Estimated by a model fitted to DFT

According to surrogate r2SCAN+rVV10, A15 Nb$_3$Te(110) covered by cubic V$_3$Si(110) has an ideal work of separation of 4.95 J/m2. At the surrogate r2SCAN+rVV10 level, tetragonal Hf$_2$Ge(112) covered by tetragonal TiH$_2$(101) shows an ideal work of separation of 2.5 J/m2. According to surrogate r2SCAN+rVV10, M-LiTa$_3$O$_8$(110) covered by fcc Au(100) (remark: this method failed a lab check: work of separation) has an ideal work of separation of 0.42 J/m2. At the surrogate r2SCAN+rVV10 level, hexagonal LaCu$_2$(0001) covered by orthorhombic TiSi(001) shows an ideal work of separation of 2.91 J/m2. According to surrogate r2SCAN+rVV10, P-43m Cu3TaS4(100) on P63mc GaN(11-20) has an ideal work of separation of 1.2 J/m2. According to surrogate r2SCAN+rVV10, cubic BaO(100) covered by tetragonal HfH$_2$(101) (remark: this method failed a lab check: work of separation) has an ideal work of separation of 0.84 J/m2. At the surrogate r2SCAN+rVV10 level, α-Pt$_2$Si(112) covered by tetragonal TiAl$_3$(001) shows an ideal work of separation of 3.57 J/m2. At the surrogate r2SCAN+rVV10 level, cubic AlAs(110) covered by rhombohedral Ni$_3$C(01$\bar{1}$2) (remark: this method failed a lab check: work of separation) shows an ideal work of separation of 2.69 J/m2. At the surrogate r2SCAN+rVV10 level, tetragonal W$_2$B(211) covered by cubic Co$_2$MnGa(100) shows an ideal work of separation of 5.21 J/m2. At the surrogate r2SCAN+rVV10 level, rutile RuO$_2$(110) covered by hexagonal Ti(10$\bar{1}$0) shows an ideal work of separation of 7.05 J/m2. At the surrogate r2SCAN+rVV10 level, P6/mmm LaCu2(10-11) on P4/mmm MnPt(110) shows an ideal work of separation of 2.91 J/m2. According to surrogate r2SCAN+rVV10, cubic SrCl$_2$(111) covered by hexagonal Li$_3$As(10$\bar{1}$0) has an ideal work of separation of 0.32 J/m2. According to surrogate r2SCAN+rVV10, rhombohedral AlF$_3$(01$\bar{1}$2) covered by orthorhombic Nb$_2$C(100) (remark: this method failed a lab check: work of separation) has an ideal work of separation of 1.1 J/m2. According to surrogate r2SCAN+rVV10, rhombohedral BaGeF$_6$(01$\bar{1}$2) covered by bcc Ta(100) (remark: this method failed a lab check: work of separation) has an ideal work of separation of 1.29 J/m2. At the surrogate r2SCAN+rVV10 level, Fm-3m Al(110) on I4/m Ga2Te5(100) (remark: this method failed a lab check: work of separation) shows an ideal work of separation of 0.79 J/m2. At the surrogate r2SCAN+rVV10 level, Ni$_2$B(112) covered by Mo(110) (remark: this method has passed no lab check, and failed one on pairs that react) shows an ideal work of separation of 4.94 J/m2.